Learned estimates of DFT results for materials that may not exist:

formula  symmetry  functional  average volume per atom [Å³ per atom]
Ag1 Cr1 Mg1 S3  #63  ML-r2SCAN+rVV10  18.3
DyAgPt3  I-4m2  ML-DFT-r2SCAN  17.8